# Output of a DFT surrogate for real and hypothetical materials (not first-principles results)

Nb2ZnAl3 in P63/mmc was studied in ML-DFT-r2SCAN, where its B/G equals 1.39.
lanthanum vanadite in C2/c was studied in ML-r2SCAN+U and HSE06, where its reflectivity below the band gap equals 0.149.
Mn4Fe3Al in Immm was studied in ML-DFT-r2SCAN, where its ρ_0λ along the best axis equals 16.3 ×10⁻¹⁶ Ω m².
sodium fluoride in Fm-3m was studied in ML-DFT-r2SCAN, where its estimated direct-gap volume deformation potential a_V equals -6.25 eV.